Estimates for ideal, clean interfaces

crystal	theory	remark	interface separation energy [J/m^2]
Hf3Te2(001) deposited on Cu3TaS4(100)	ML-r2SCAN+rVV10	this method failed a lab check: work of separation	0.7
NbSi2(10-11) deposited on Fe(110)	ML-r2SCAN+rVV10	-	4.2
hexagonal NbN(10-10) deposited on YSb(100)	ML-r2SCAN+rVV10	-	1.2
Nb5B6(010) deposited on YSe(100)	ML-r2SCAN+rVV10	-	2
YCo5(11-21) deposited on hexagonal CdS(10-10)	ML-r2SCAN+rVV10	this method failed a lab check: work of separation	1.8
P4/mmm MnIr(101) on P63mc BeO(0001)A	ML-r2SCAN+rVV10	this method failed a lab check: work of separation	2.2
NiAl(110) deposited on Ga2AsP(100) [zincblende (110)]	ML-r2SCAN+rVV10	this method failed a lab check: work of separation	1.5
ZrCoBi(100) deposited on AgGaSe2(101)	ML-r2SCAN+rVV10	-	1.5
P6/mmm YSi2(10-11) on Pm-3m SrTiO3(110)	ML-r2SCAN+rVV10	this method failed a lab check: work of separation	1.4
TiRu(110) deposited on Ge2ON2(110)	ML-r2SCAN+rVV10	this method failed a lab check: work of separation	3
Pm-3m PdCu3(110) on P6/mmm BaAg5(11-21)	ML-r2SCAN+rVV10	-	2.5
ErMg(111) deposited on CuAlSe2(101)	ML-r2SCAN+rVV10	this method failed a lab check: work of separation	2.3